Estimates for ideal, clean interfaces

P63/mcm Ti5Si3(10-10) on C2/m NbSb2(001) | ML-predicted r2SCAN+rVV10 | W_sep: 3.37 J m-2
R-3m RbTmS2(0001) on P21/m PbTi3O7(001) | ML-predicted r2SCAN+rVV10 | W_sep: 0.71 J m-2